Surrogate-model predictions

Compound	Symmetry	System	Theory	Remark	Ε(+1/-1) above the valence band maximum [eV]
monoclinic HfO2	P21/c	Se_O-Y_Hf complex	ML-predicted HSE06	shallow levels aren't counted	2.12